crystal & space group & case & functional & remark & ionization potential [eV] \\
\hline
Sc2ZrSnO6 & R3 & (10-11) surface, from the bulk band edges & ML-HSE06 hybrid DFT & - & 5.31 \\
CaZn3Te4 & I-42m & (101) surface, from the bulk band edges & ML-r2SCAN+rVV10 & - & 5.41 \\
NdHoSiO4Te & Pbcm & (100) surface, from the bulk band edges & ML-r2SCAN meta-GGA & 4f levels left out & 5.22 \\
AlSSi (170) surface & Cmcm, no. 63 & from the bulk band edges & ML-r2SCAN+rVV10 & - & 5.11 \\
F$_{6}$IrNa (11$\bar{2}$0) surface & R$\bar{3}$, no. 148 & from the bulk band edges & ML-HSE06 hybrid DFT & - & 9.06 \\
As$_{2}$CoO$_{6}$ (20$\bar{1}$) surface & C2/m, no. 12 & from the bulk band edges & ML-r2SCAN+U & - & 8.52 \\
NaAs4O6(N3) & P6/mmm & (0001) surface, from the bulk band edges & ML-HSE06 hybrid DFT & - & 5.76 \\
InLaO$_{3}$ (10$\bar{1}$0) surface & P6$_{3}$cm, no. 185 & from the bulk band edges & ML-HSE06 hybrid DFT & - & 6.04 \\
Ac$_{2}$O$_{4}$Zn (001) surface & C2/m, no. 12 & from the bulk band edges & ML-r2SCAN meta-GGA & - & 5.30 \\
HgSr2O3 & Immm & (010) surface, from the bulk band edges & ML-r2SCAN meta-GGA & - & 4.00 \\
CoO$_{6}$P$_{2}$ (10$\bar{1}$1) surface & P$\bar{3}$1m, no. 162 & from the bulk band edges & ML-HSE06 hybrid DFT & - & 9.14 \\
K$_{3}$Ni$_{2}$O$_{6}$Ta (31$\bar{2}$) surface & C2/m, no. 12 & from the bulk band edges & ML-r2SCAN+U & - & 4.11 \\
O$_{6}$Sr$_{4}$Zr (11$\bar{2}$0) surface & R$\bar{3}$c, no. 167 & from the bulk band edges & ML-HSE06 hybrid DFT & - & 4.81 \\
Sr5Ge2O8F2 & P21/c & (100) surface, from the bulk band edges & ML-r2SCAN meta-GGA & - & 5.07 \\
Cd3Te2S & Cc & (010) surface, from the bulk band edges & ML-r2SCAN+rVV10 & - & 5.69 \\
GeO$_{5}$SrTi (110) surface & C2/c, no. 15 & from the bulk band edges & ML-r2SCAN meta-GGA & - & 7.48 \\
FNa$_{3}$O (110) surface & Pm$\bar{3}$m, no. 221 & from the bulk band edges & ML-HSE06 hybrid DFT & - & 3.19 \\
GaO$_{6}$RhZn$_{3}$ (11$\bar{2}$0) surface & R3m, no. 160 & from the bulk band edges & ML-r2SCAN meta-GGA & - & 5.15 \\
C$_{16}$H$_{12}$N$_{2}$S (100) surface & P$\bar{1}$, no. 2 & from the bulk band edges & ML-HSE06 hybrid DFT & - & 5.56 \\
BaAs2S6 & C2/m & (131) surface, from the bulk band edges & ML-HSE06 hybrid DFT & - & 6.07 \\
Cu$_{2}$MnTe$_{2}$ (110) surface & F$\bar{4}$3m, no. 216 & from the bulk band edges & ML-r2SCAN+rVV10 & - & 4.78 \\
Ga$_{4}$P$_{4}$SZn (11$\bar{2}$0) surface & R3m, no. 160 & from the bulk band edges & ML-r2SCAN+rVV10 & - & 5.50 \\
CrO$_{6}$Sr$_{2}$Ta (110) surface & Fm$\bar{3}$m, no. 225 & from the bulk band edges & ML-HSE06 hybrid DFT & - & 6.74 \\
La2AlN3 & C2/c & (10-1) surface, from the bulk band edges & ML-r2SCAN meta-GGA & - & 3.09 \\